Estimated by a model fitted to DFT

A15 Nb3Au (100)/fcc Pt (111) was studied in ML-predicted r2SCAN+rVV10, where its work of separation equals 5.14 J/m².

P-62m TaN(10-10) on Fm-3m K2S(110) was studied in ML-predicted r2SCAN+rVV10 (remark: this method failed a lab check: work of separation), where its work of separation equals 1.81 J/m².

Within ML-predicted r2SCAN+rVV10, tetragonal Sn (110)/CsCl-type LiTl (100) is found to have a work of separation of 1.24 J/m².

bcc Na (110)/trigonal CaSb2O6 (11-20) was studied in ML-predicted r2SCAN+rVV10 (remark: this method failed a lab check: work of separation), where its work of separation equals 2.06 J/m².

Within ML-predicted r2SCAN+rVV10, cubic CaTe (100)/tetragonal MgF2 (110) is found to have a work of separation of 0.56 J/m².

β-Ta2N (11-2-1)/tetragonal TiH2 (101) was studied in ML-predicted r2SCAN+rVV10, where its work of separation equals 3.3 J/m².

rhombohedral Bi4Se3 (0001)/rock-salt InTe (111) was studied in ML-predicted r2SCAN+rVV10, where its work of separation equals 0.66 J/m².

Within ML-predicted r2SCAN+rVV10, cubic BaSe (100)/hexagonal MgTe (10-10) is found to have a work of separation of 0.5 J/m².

Within ML-predicted r2SCAN+rVV10, orthorhombic PtSi (101)/tetragonal BaMoO4 (101) (remark: this method failed a lab check: work of separation) is found to have a work of separation of 0.64 J/m².

the Cu (001)/YPO4 (100) interface was studied in ML-predicted r2SCAN+rVV10 (remark: this method failed a lab check: a work of adhesion's change between two substrates), where its work of separation equals 0.83 J/m².

1T'-MoTe2 (001)/cubic DyH2 (110) was studied in ML-predicted r2SCAN+rVV10, where its work of separation equals 0.98 J/m².

cubic Ag3PO4 (110)/orthorhombic SrHfO3 (001) was studied in ML-predicted r2SCAN+rVV10, where its work of separation equals 1.52 J/m².